However they are worded, all statements below give machine-learned estimates of the named method's results, not calculations or measurements. Some random noise has been added.

As for Mg at a site normally held by Si at the Hf$_5$Ge$_3$/Si(111) interface (remark: an idealized interface), the interfacial segregation energy (energy at the preferred interface site, taking the semiconductor interior as zero) with ML-predicted r2SCAN comes out at -3.1 eV.
The ML-predicted r2SCAN prediction for the segregation energy of a substitutional Sb atom at the interface of a-Zr$_{0.6}$Tm$_{0.4}$O$_{1.54}$N$_{0.17}$ on Si(100) (remark: an idealized interface; a learned potential made the glass) is about -0.8 eV.
Result for ZrO$_2$($\bar{1}$11) (baddeleyite structure) covered first with 1.4e15 atoms/cm² of Mg and then with Cu(111) (remark: this method failed a lab check: a work of adhesion's change between two substrates), ML-predicted r2SCAN+rVV10 level, relaxed work of adhesion: 1.01 J/m2.
For the association energy (neutral pair from neutral constituents, positive if bound) for a pair made of substitutional Cr on the Si site and F in an interstitial position in zinc-blende SiGe (an ordered alloy), the ML-predicted HSE06 value is about 1.1 eV.
In ML-predicted r2SCAN+rVV10, the interfacial work of separation associated with RuAl(110) bonded to Sr-ended SrHfO$_3$(101) (orthorhombic perovskite type) with a sheet density of 6.8e14 Cl atoms per cm² in between (remark: this method failed a lab check: a work of adhesion's change between two substrates) is 0.6 J/m2.
Note on the In–W complex (In(W)–Wᵢ) in 2H-tungsten diselenide: association energy for neutral pair from neutral constituents (positive = bound) with ML-predicted HSE06 is 2.1 eV.
The ML-predicted HSE06 number for the binding energy (positive if they attract) (between neutral defects) of La on Be's site next to interstitial Fe in wurtzite BeO (P63mc) is -0.2 eV.
If ML-predicted r2SCAN is used for the NbGe$_2$ (CrSi2 type)/Si(110) heterointerface hosting As substituting for Si (remark: an idealized interface), the resulting minimum segregation energy (interface minus semiconductor interior, at the most favourable site) is -1.13 eV.
This section concerns the vacancy-dopant cluster Mg3BeV in Si (remark: all defects neutral), whose overall binding energy in ML-predicted HSE06 is 5.86 eV.
For a system consisting of Bi substituting for Si at the buried interface of ZrGe-covered Si(111) (remark: an idealized interface), the ML-predicted r2SCAN segregation energy (energy change on moving the dopant from inside the semiconductor to its most stable interface site) is about -1.1 eV.
